Machine-learning estimates for known or invented materials (not calculations).

Formula	Symmetry	Theory	Result
cubic Cs3Se3Tb	#198	ML-r2SCAN meta-GGA	r2SCAN-calculated ε_inf 3.7
orthorhombic InTe3YZn	#63	ML-HSE06, on the structure from r2SCAN+rVV10	ε∞ (HSE06) 10
monoclinic Nd2O6TiZn	#14	ML-r2SCAN meta-GGA	clamped-ion dielectric permittivity ε(∞) 5.1
ZnInGeN3	R3m	ML-HSE06 hybrid DFT	clamped-ion dielectric permittivity ε(∞) 6.1
rhombohedral F6NaRh	#148	ML-PBEsol+U	clamped-ion dielectric permittivity ε(∞) 2.9
CsNa3I4O16	P-1	ML-r2SCAN meta-GGA	clamped-ion dielectric permittivity ε(∞) 2.7
monoclinic AlGeNaO6Ti	#8	ML-r2SCAN meta-GGA	r2SCAN-calculated ε_inf 3.6
tetragonal As2Ba2Ca2O	#139	ML-r2SCAN and r2SCAN+rVV10	clamped-ion dielectric permittivity ε(∞) 7.4
monoclinic O22SnTi5V4	#9	ML-r2SCAN+U and HSE06	clamped-ion dielectric permittivity ε(∞) 4.9
monoclinic AgGd3O6	#10	ML-r2SCAN meta-GGA	clamped-ion dielectric permittivity ε(∞) 5.5
orthorhombic yttrium oxynitrate (YO(NO3))	#39	ML-r2SCANh	clamped-ion dielectric permittivity ε(∞) 2.9
triclinic Bi2Ru2SnTa2	#1	ML-r2SCAN meta-GGA	r2SCAN-calculated ε_inf 23
tetragonal Mn2O3Pr2S2	#139	ML-HSE06 hybrid DFT	clamped-ion dielectric permittivity ε(∞) 5.5
Lu2Zr2O7	C2/m	ML-HSE06 hybrid DFT	clamped-ion dielectric permittivity ε(∞) 3.3
monoclinic Hg2Mo5O16	#13	ML-HSE06 hybrid DFT	clamped-ion dielectric permittivity ε(∞) 4.4
triclinic F6O2SbV	#2	ML-r2SCAN meta-GGA	clamped-ion dielectric permittivity ε(∞) 2.5